Surrogate-model predictions for possibly hypothetical materials (not simulated directly):

ML-DD-r2SCANH with spin-orbit coupling gives Ag2InCoO4 (space group C2/m, No. 12) an excess of the least direct gap over the band gap by DD-r2SCANH of 0.44 eV.
ML-hybrid DFT (HSE06) predicts that Ba2LaRuO6 (space group P2_1/c, No. 14) has a birefringence of 0.02.
ML-DFT (r2SCAN) predicts that RbK(OH)2 (space group I4/m, No. 87) has a total infrared intensity of 2117 km/mol.
ML-DFT (r2SCAN) predicts that PmMn2Sn2 (space group I4/mmm, No. 139) has a transverse sound speed of 2.1 km/s.
ML-DFT (r2SCAN) predicts that K2Zr3Tl4Ag2S10 (space group Pbcm, No. 57) has a r2SCAN gap without the coupling of 1.5 eV.
ML-DFT (r2SCAN) predicts that TiNbAuZn (space group Pmmm) has an interband ε2 (1.25 eV) of 27.
ML-r2SCAN+rVV10 predicts that Cr2MoSe5 (space group C2/m, No. 12) has a lead of parallel spins over the best other order of -6 meV per magnetic atom.
ML-DFT (r2SCAN) gives EuLiAs (space group P6_3/mmc, No. 194) a hydrostatic bulk modulus of 45 GPa.
ML-r2SCAN+U gives CsBaMnO4 (space group Pnma, No. 62) (at 300 kelvin) a lattice thermal conductivity of 0.8 W/(m K).
ML-r2SCAN with HSE06 band edges gives Si on Ga's site in AgGaSe2 (space group I-42d) (in the growth that favours it most) (remark: further charges may be stable) a formation energy with Fermi level at valence band top (charge 0) of 1.1 eV.
ML-hybrid DFT (HSE06) gives Ag2InSbO6 (space group Pnnn, No. 48) a birefringence of 0.52.
ML-r2SCAN+rVV10 gives a CeO2(111)/Si(100) junction a shortest distance across of 1.7 Å.
ML-r2SCAN+rVV10 shifted to the HSE06 gap predicts that Er(OH)2Cl (space group P21/m) has a Abbe number of 55.
ML-DFT (r2SCAN) gives Ag2Sn2Ta3O10 (space group I4/mmm, No. 139) a width of hyperbolic range of 0.63 eV.
ML-DFT (r2SCAN) gives La3TaO7 (space group P-1) (at 300 K) a four phonon percent of heat carrying phonons scattering of 9.
ML-DFT (r2SCAN) gives BaPtAl (space group P2_1/c, No. 14) a reflectance (650 nm) of 52 %.
ML-r2SCAN+rVV10 gives Cs7NaZn2Au2Cl10 (space group P-1, No. 2) a zero point energy of 19 meV/atom.
ML-r2SCAN+U predicts that CoNbMnO6 (space group P4_2nm, No. 102) has an electron mass (in the ab plane) of 0.9 m_e.
ML-DFT (r2SCAN) gives CaZrTaN3 (space group Ibam, No. 72) an elastic constant (C11) of 401 GPa.
ML-r2SCAN with HSE06's shift predicts that glassy Ti-La-O (cation ratio Ti:La = 64:36) (remark: a learned potential made the glass; this method failed a lab check) has a refractive index at 633 nm of 2.23.
ML-DFT (r2SCAN) predicts that HfMn2Fe9 (space group R-3m, No. 166) has a rms Fermi velocity of 3.0 ×10⁵ m/s.
ML-r2SCAN with spin–orbit coupling gives Rb8Ac4CoBi2Se14 (space group Cmc2_1, No. 36) a valence spin splitting of 3.1 meV.
ML-DFT (r2SCAN) predicts that Ca2Ni7Al3 (space group P2/m, No. 10) has a Young's modulus of 161 GPa.
ML-r2SCAN+rVV10 predicts that Y2BiSb (space group R-3m) has a cohesive energy with spin-orbit coupling of 4.6 eV/atom.
ML-DFT (r2SCAN) predicts that Ni6MgGe (space group P-6m2) has a resistivity times mean free path along best axis of 11 ×10⁻¹⁶ Ω m².
ML-DFT (r2SCAN) predicts that Y2NiAuC (space group P4/mmm, No. 123) has a size of the spin polarisation at Fermi level of 4 %.
ML-r2SCAN with spin–orbit coupling gives La4Bi2O9 (space group P-1) a r2SCAN gap with the coupling of 3.1 eV.
ML-DFT (r2SCAN) predicts that CsSr3Be3(BO3)3F4 (space group R3m, No. 160) (at 300 kelvin) has a frequency below which heat is carried (90%) of 317 cm-1.
ML-DFT (r2SCAN) predicts that Mn3CoP4 (space group Pm, No. 6) has an elastic constant (C11) of 285 GPa.
ML-r2SCAN+rVV10 gives C24H24TeSr6O8S2 (space group P-1) a transverse sound speed of 2.3 km/s.
ML-DFT (r2SCAN) gives CaSc2Se3 (space group Immm) a reflectance (dip in reflectance) of 7 %.
ML-r2SCAN with spin–orbit coupling predicts that BiTaO4 (bismuth orthotantalate) (space group Cmcm, No. 63) has a conduction spin splitting coefficient α of 0.000 eV Å.